Approximate values from a learned model (not calculations).

amorphous Sn26.4Zn7.1Ge2.1O64.3
functional: ML-r2SCAN+rVV10
remark: a learned potential made the glass
energy of formation from the elements: -1.71 eV atom⁻¹

cubic ZrRu(100) grown on zircon-type HfSiO4(101), coincidence cell 3
functional: ML-r2SCAN+rVV10
remark: this method failed a lab check
work of separation per unit area: 2.05 J/m^2

Pm-3n V3Si(110) on Cm ScAl3N4(010) [wurtzite (11-20)]
functional: ML-r2SCAN+rVV10 with HSE06 band edges
remark: this method failed a lab check
electron Schottky barrier: 2.01 eV

Ba3Cu [P4/mmm]
functional: ML-r²SCAN
electrical resistivity at 300 K: 60 μΩ-cm

amorphous Ga15.7Al13.8Sn8.8O61.8
functional: ML-r2SCAN+rVV10
remark: a learned potential made the glass
modulus of elasticity in tension: 138 GPa

MgAg2SiSe4 [Pc, #7]
functional: ML-r2SCANh
ε_s: 8.1

ReTa5La3Rb3O21 [P1, #1]
functional: ML-r2SCAN and HSE06
ε_s: 30.5

sodium indium lead antimonide NaIn4PbSb3 [P-43m, #215], (2 1 0) slab
functional: ML-RPBE
DFT (RPBE) adsorption energy for H*: 0.25 eV

Y3LaGe2S10 [Pm, #6]
functional: ML-r²SCAN
hole effective mass m_h*: 1.15 m₀

amorphous As4Se96
functional: ML-r²SCAN
remark: a learned potential made the glass
static dielectric constant: 8.3

barium europium chloride BaEu2Cl6 [I4/mmm, #139], V(Cl) defect
functional: ML-HSE
remark: further charges may be stable
(+/0) level relative to the valence band maximum: 2.19 eV

C10H6F6O3 [P63cm, #185]
functional: ML-r2SCAN+rVV10
average electron effective mass: 6.2 m₀

magnesium manganese molybdenum oxide Mg2MnMo6O22 [Pmn21, #31]
functional: ML-r2SCANh
ε_s: 9.1

Sn2Zn2Sb3P [C2, #5]
functional: ML-r2SCAN+rVV10
remark: without LO-TO splitting
top zone-centre optical mode: 316 cm⁻¹

Ca-Au-Al compound CaAu6Al2 [P4/mmm, #123]
functional: ML-r²SCAN
bulk modulus B: 106 GPa

cesium lithium antimonide CsLi2Sb [Pmmn, #59]
functional: ML-r2SCAN+rVV10
formation energy from the elements: -0.68 eV atom⁻¹

zinc-blende AlSb(110) with a rhombohedral Sb(0001) overlayer
functional: ML-r2SCAN+rVV10 with HSE06 band edges
remark: this method failed a lab check
electron Schottky barrier: 1.00 eV

Zn7Ni2Pt29Au7 [P3m1]
functional: ML-r²SCAN
bulk modulus B: 216 GPa

interface between TaNi and amorphous HfSiO4
functional: ML-r²SCAN
remark: a learned potential made the glass
W_sep (unrelaxed): 1.72 J/m^2

Y3KSiS7 [P63, #173]
functional: ML-HSE
ε_inf: 5.60

TiTe5 bilayer
functional: ML-r2SCAN+rVV10
remark: this method failed a lab check
separation energy per unit area: 0.291 J/m^2

Au host with Tl solute at T = 500 K
functional: ML-r²SCAN
grain-boundary segregation free energy ΔG_seg: -0.40 eV

gallium(III) phosphate [I-4, #82]
functional: ML-r²SCAN
hole effective mass m_h*: 8.0 m₀

Pr3Zn11 [Immm]
functional: ML-r²SCAN
plasma frequency ω_p: 3.49 eV